Predictions of a model fitted to DFT for known or invented materials

When the YSe/In2AsP (001) contact is calculated with ML-r2SCAN with HSE06 band edges (remark: this method failed a lab check), the electron Schottky barrier is -0.10 eV.
When a Pd (001) coating on TaSi2 (0001) (C40 structure) is calculated with ML-r2SCAN+rVV10 (remark: this method failed a lab check), the work of separation is 4.97 J m⁻².